| Formula | Space group | Functional | Resistivity–mean free path product (ρλ) [×10⁻¹⁶ Ω m²] |
|---|---|---|---|
| V3WSb2 (vanadium tungsten antimonide) | Cmmm, no. 65 | ML-r2SCAN | 23.9 |
| Ti4Hf3Se4 (titanium hafnium selenide) | C2/m, no. 12 | ML-r2SCAN | 31.9 |
| TlFe3C4Se12 | R32, no. 155 | ML-r2SCAN+U | 166 |
| Y-Zn-Hg compound Y3ZnHg2 | Amm2, no. 38 | ML-r2SCAN | 19.0 |
| La-Ni-Au compound LaNi3Au9 | C2/m, no. 12 | ML-r2SCAN | 18.9 |
| In-Bi compound In5Bi | R32, no. 155 | ML-r2SCAN | 10.9 |
| Ca-La-Pt compound Ca5LaPt6 | Cmmm, no. 65 | ML-r2SCAN | 25.7 |
| Zr21Ge2Sb7Mo2 | Cmm2, no. 35 | ML-r2SCAN | 27.8 |